Estimates, from a fitted model

Columns: ML-estimated thermal expansion coefficient [10⁻⁶/K]; ML-estimated total thermal conductivity [W/(m K)]; ML-estimated elastic modulus E [GPa]; ML-estimated melting temperature [K]
BaIrS<sub>3</sub> | 12.2 1.6 73 1561
CuCoSe<sub>2</sub> | 10.7 5.5 72 1125
Ba<sub>0.93</sub>Sr<sub>0.07</sub>MoO<sub>4</sub> (space group No. 88) | 11.8 3.3 69 1721
BiInTeO6 (space group P-31c) | 6.7 4.0 150 1524
P15Os3O14 | 9.0 6.3 120 1226
Mg<sub>3.49</sub>Y<sub>0.01</sub>Sb<sub>1.89</sub>Bi<sub>0.11</sub> | 22.3 1.6 42 1221
MoAl<sub>2</sub> | 9.8 9 230 1892
In2GaSb2P | 6.2 3.6 71 923
Zr<sub>2</sub>SN | 8.5 28 260 2681
Ir<sub>0.8</sub>Rh<sub>0.2</sub> | 6.8 130 504 2439
KCaBr<sub>3</sub> (space group No. 62) | 33.7 0.9 24 891
Sr9Nd2In9N17 | 10.4 2.9 130 1608
Rb3DyF6 | 24.7 1.4 37 1257
Fe<sub>0.79</sub>Ga<sub>0.21</sub> | 12.3 25 160 1492
Cr<sub>5</sub>SiB<sub>2</sub> (space group No. 140) | 9.6 18 380 2056
Nd<sub>2</sub>TaNb<sub>2</sub>AgO<sub>11</sub> | 7.7 1.0 160 1737
Al<sub>2</sub>Ca<sub>2</sub>CuLu<sub>4</sub>O<sub>12</sub> | 8.6 2.4 210 2081
Y2.9Sr0.1GaO6 | 10.2 3.8 180 2296
Mg<sub>2.99</sub>Y<sub>0.01</sub>Sb<sub>1.63</sub>Bi<sub>0.37</sub> (space group No. 164) | 21.4 1.3 39 1217
Na3MnH5 | 33.0 3.4 42 719
Mn<sub>0.97</sub>Mg<sub>0.02</sub>Ca<sub>0.0097</sub>Sr<sub>0.0003</sub>SiO<sub>3</sub> | 9.7 2.8 130 1485
NdTlGeS4 | 13.8 0.8 45 1194
Na<sub>3</sub>GeI<sub>5</sub> | 37.5 0.41 19 673
Sr<sub>0.9</sub>Eu<sub>0.1</sub>Al<sub>2</sub>Si<sub>2</sub>O<sub>8</sub> | 4.8 2.6 110 1921